Calculated results with some random noise added

Calculations on C on N's site next to Ca on Ga's site in wurtzite GaN in P63mc with approximate DFT-HSE06 (remark: C_N–Ca_Ga(+4) may not be converged; the host may rearrange around C_N(+3)) yield a binding energy (positive if they attract) (Fermi level at the valence band's top) of 3.62 eV. Calculations on a nearest-neighbor Sn_{Si}–V_{Si} pair in Si with approximate DFT-HSE06 yield a transition level above valence band (+1/0) of -0.27 eV. With approximate DFT-HSE06, we obtain for a nearest-neighbor B_{Si}–O_{i} pair in 4H-SiC (remark: B_Si–O_i can rearrange into a lower defect) a binding energy (positive if they attract) (Fermi level at the conduction band's bottom) of 0.2 eV. Calculations on Ga on In's site next to Zn on In's site in bixbyite In2O3 in Ia-3 with approximate DFT-HSE06 yield a binding energy (positive if they attract) (Ga_In(0) + Zn_In(-1) → Ga_In–Zn_In(-1)) of 0 eV. Calculations on Ca on Al's site next to Ga on Al's site in α-Al2O3 in R-3c with approximate DFT-HSE06 yield a binding energy (positive if they attract) (Fermi level at the valence band's top) of 0 eV. Calculations on Ta on Sn's site next to a vacancy of Sn in rutile SnO2 in P42/mnm with approximate DFT-HSE06 (remark: Ta_Sn–v_Sn(+1) can rearrange into a lower defect; the host may rearrange around Ta_Sn–v_Sn(+1); the host may rearrange around Ta_Sn–v_Sn(0); Ta_Sn–v_Sn can rearrange into a lower defect) yield a transition level above valence band (+1/0) of 1.95 eV. With approximate DFT-HSE06, we obtain for a nearest-neighbor Si_{Y}–V_{Y} pair in C-type Y2O3 (remark: Si_Y–v_Y(+2) can rearrange into a lower defect; the host may rearrange around Si_Y–v_Y(+2); a lower state of Si_Y–v_Y(+2) may be missing; the host may rearrange around v_Y(+1)) a binding energy (positive if they attract) (Si_Y(+1) + v_Y(+1) → Si_Y–v_Y(+2)) of 1.18 eV. Calculations on a nearest-neighbor F_{O}–O_{i} pair in ferroelectric orthorhombic HfO2 with approximate DFT-HSE06 (remark: the host may rearrange around F_O–O_i(+2); the host may rearrange around F_O–O_i(+1)) yield a transition level below conduction band (+2/+1) of 5.86 eV. Calculations on bromine hopping between interstitial positions in GaP (q = -1) with approximate DFT-HSE06 (remark: The lowest form's or the saddle's largest moves, in the smaller cell and then in HSE06, add up to over 0.8 Å, so HSE06's value is less sure) yield a migration barrier (in all three dimensions) of 0.53 eV. Calculations on a nearest-neighbor Mg_{Zr}–Ti_{Zr} pair in baddeleyite (ZrO2) with approximate DFT-HSE06 yield a transition level above valence band (0/-2) of 1.54 eV. Calculations on chlorine hopping between interstitial positions in ZnTe (q = -1) with approximate DFT-r2SCAN yield a migration barrier (in all three dimensions) of 1.06 eV. With approximate DFT-HSE06, we obtain for a nearest-neighbor Al_{Zr}–Y_{Zr} pair in ordered Hf0.5Zr0.5O2 in No. 7 (modeled as an ordered alloy) a binding energy (positive if they attract) (Al_Zr(-1) + Y_Zr(-1) → Al_Zr–Y_Zr(-2)) of 0.04 eV. Calculations on manganese hopping between interstitial positions in zircon-type ZrSiO4 (q = 0, unpaired electrons: 3) with approximate DFT-r2SCAN yield a migration barrier (along [0 0 1]) of 0.15 eV. With approximate DFT-HSE06, we obtain for a nearest-neighbor Be_{Ga}–S_{O} pair in beta-Ga2O3 in No. 12 a binding energy (positive if they attract) (between neutral defects) of 1.24 eV. With approximate DFT-HSE06, we obtain for B migration by the interstitial mechanism in WS2 in P63/mmc (bulk 2H, charge -1) a migration barrier (within the (0 0 1) plane) of 2.04 eV. With approximate DFT-HSE06, we obtain for a nearest-neighbor Zr_{La}–H_{i} pair in hexagonal La2O3 in No. 164 (remark: a level of Zr_La(0) may be missing) a binding energy (positive if they attract) (between neutral defects) of 3.71 eV. With approximate DFT-HSE06, we obtain for a nearest-neighbor F_{O}–N_{O} pair in alpha-quartz GeO2 in No. 152 (remark: F_O–N_O(0) has rearranged away from the named sites; at or just beyond a band edge in HSE06) a transition level above valence band (0/-2) of 6.05 eV. With approximate DFT-HSE06, we obtain for a nearest-neighbor Mg_{Si}–Cu_{i} pair in alpha-quartz SiO2 in No. 154 (remark: the host may rearrange around Mg_Si–Cu_i(-3); Mg_Si–Cu_i(-3) may not be converged; Mg_Si–Cu_i can rearrange into a lower defect; the host may rearrange around Cu_i(-1)) a binding energy (positive if they attract) (Mg_Si(-2) + Cu_i(-1) → Mg_Si–Cu_i(-3)) of -0.2 eV. With approximate DFT-HSE06, we obtain for C on N's site next to a vacancy of B in h-BN in P63/mmc (remark: C_N–v_B(-3) may not be converged; C_N–v_B can rearrange into a lower defect; v_B can rearrange into a lower defect) a binding energy (positive if they attract) (C_N(-1) + v_B(-2) → C_N–v_B(-3)) of -1.22 eV. With approximate DFT-HSE06, we obtain for a nearest-neighbor Ge_{C}–C_{i} pair in diamond (C) a transition level above valence band (+1/0) of 1.26 eV. Calculations on iron hopping between interstitial positions in orthorhombic YF3 (q = +3, unpaired electrons: 5) with approximate DFT-HSE06 yield a migration barrier (along [0 1 0]) of 1.62 eV. With approximate DFT-r2SCAN, we obtain for the silver–vacancy pair moving on the titanium sublattice in C54 TiSi2 a migration barrier (along [0 1 1]) of 4.51 eV. Calculations on a nearest-neighbor Cu_{Ga}–V_{As} pair in GaAs with approximate DFT-HSE06 (remark: the host may rearrange around Cu_Ga–v_As(-3); v_As can rearrange into a lower defect) yield a binding energy (positive if they attract) (Cu_Ga(-2) + v_As(-1) → Cu_Ga–v_As(-3)) of 0.22 eV. With approximate DFT-HSE06, we obtain for N on S's site next to P on S's site in 2H-MoS2 in P63/mmc (remark: N_S–P_S(-2) has its parts in two layers) a transition level above valence band (0/-2) of 0.71 eV.